## TiPt4Ni2Ga (P4/mmm)
ML-DFT (r2SCAN) results
ε″(633 nm): 36.2

## samarium platinum carbide SmPtC₂ (Amm2)
ML-DFT (r2SCAN) results
ε″(633 nm): 12.3

## titanium sulfide Ti₃S (Cmcm)
ML-DFT (r2SCAN) results
ε″(633 nm): 25.0

## LaRu₂GeC (Cmcm)
ML-DFT (r2SCAN) results
ε″(633 nm): 19.0

## Sr2Mg6Ga3 (P-62m)
ML-DFT (r2SCAN) results
ε″(633 nm): 13.5

## YCr3FePdRu5 (I4mm)
ML-DFT (r2SCAN) results
ε″(633 nm): 33.8

## La₄PtAsS₂ (P2/m)
ML-DFT (r2SCAN) results
ε″(633 nm): 3.5

## MgFeRh4Al2 (P4/mmm)
ML-DFT (r2SCAN) results
ε″(633 nm): 24.2

## intermetallic Lu₂Ni₂Zn (P4/mbm)
ML-DFT (r2SCAN) results
ε″(633 nm): 18.2

## ZrHfN (P4/nmm)
ML-DFT (r2SCAN) results
ε″(633 nm): 14.3

## intermetallic BaSrPdZn (R3m)
ML-r2SCAN+rVV10 results
ε″(633 nm): 8.1

## intermetallic LiZn₁₂ (I4/mmm)
ML-DFT (r2SCAN) results
ε″(633 nm): 36.7

## Sc9Cu2Bi (P4/mmm)
ML-DFT (r2SCAN) results
ε″(633 nm): 14.0

## La2ScPt4Zn3 (P-4m2)
ML-DFT (r2SCAN) results
ε″(633 nm): 13.3

## zinc yttrium nitride ZnY₈N₄ (I4/m)
ML-DFT (r2SCAN) results
ε″(633 nm): 8.6

## intermetallic Sr₄IrPt₇ (P3̄m1)
ML-DFT (r2SCAN) results
ε″(633 nm): 20.0